Estimated by a model fitted to DFT

bismuth dioxide (100)/potassium telluride (110) interface by ML-predicted r²SCAN+rVV10 => work of separation 0.8 J/m²
dimolybdenum boride (001)/strontium molybdate (001) interface by ML-predicted r²SCAN+rVV10 (remark: this method failed a lab check: work of separation) => work of separation 1.8 J/m²
rubidium iodate (112̄0)/copper aluminum disulfide (110) interface by ML-predicted r²SCAN+rVV10 => work of separation 0.9 J/m²
indium bismuthide (102)/Pd₃Sn(111) interface by ML-predicted r²SCAN+rVV10 => work of separation 1.6 J/m²
Sn(100) on ZnTiO3(0001) (ilmenite structure) by ML-predicted r²SCAN+rVV10 (remark: this method failed a lab check: a work of adhesion's change between two substrates) => work of separation 0.6 J/m²
P4/nmm ZrS(001) on Pm-3m SmRh(111) by ML-predicted r²SCAN+rVV10 => work of separation 1.7 J/m²
calcium hydride chloride (001)/strontium disulfide (001) interface by ML-predicted r²SCAN+rVV10 => work of separation 0.3 J/m²
titanium disilicide (010) [Fddd]/Mo₃B₂(110) interface by ML-predicted r²SCAN+rVV10 => work of separation 4.3 J/m²
actinium(111)/ZrIr₃(110) interface by ML-predicted r²SCAN+rVV10 => work of separation 4.2 J/m²
lithium sulfide (111)/radium fluoride (111) interface by ML-predicted r²SCAN+rVV10 => work of separation 0.6 J/m²
iron carbide (010)/lead metaantimonate (112̄0) interface by ML-predicted r²SCAN+rVV10 (remark: this method failed a lab check: work of separation) => work of separation 3.1 J/m²
CoGa(110)/nickel(100) interface by ML-predicted r²SCAN+rVV10 => work of separation 4 J/m²
AlB2-type yttrium disilicide (101̄1)/yttrium diboride (101̄0) interface by ML-predicted r²SCAN+rVV10 => work of separation 3.4 J/m²
strontium manganite (100)/silicon disulfide (010) interface by ML-predicted r²SCAN+rVV10 => work of separation 0.6 J/m²
P-62m Pd2Si(0001) on R-3m Th3N4(0001) by ML-predicted r²SCAN+rVV10 (remark: this method failed a lab check: work of separation) => work of separation 2.1 J/m²
TbMg(100)/strontium metaniobate (010) interface by ML-predicted r²SCAN+rVV10 (remark: this method failed a lab check: work of separation) => work of separation 2.5 J/m²
MnIr(112)/hafnium diselenide (0001) interface by ML-predicted r²SCAN+rVV10 (remark: this method failed a lab check: work of separation) => work of separation 1.1 J/m²
Nb₅Te₄(110)/TiRe(110) interface by ML-predicted r²SCAN+rVV10 => work of separation 2.6 J/m²
Zr₃GeO₈(001)/Ba₂OTe(001) interface by ML-predicted r²SCAN+rVV10 => work of separation 0.7 J/m²
HoHg(111)/Ti₃O(0001) interface by ML-predicted r²SCAN+rVV10 => work of separation 3.2 J/m²
PtAl(111)/ruthenium(0001) interface by ML-predicted r²SCAN+rVV10 => work of separation 3.9 J/m²
chromium(110) in contact with C40-structured vanadium disilicide (112̄1) by ML-predicted r²SCAN+rVV10 (remark: this method has passed no lab check, and failed one on pairs that react) => work of separation 4.2 J/m²
copper(II) sulfide (0001)/HfIr₃(111) interface by ML-predicted r²SCAN+rVV10 => work of separation 2.5 J/m²
I-42d CuAlS2(110) on Pm-3m RbCaF3(110) by ML-predicted r²SCAN+rVV10 => work of separation 1 J/m²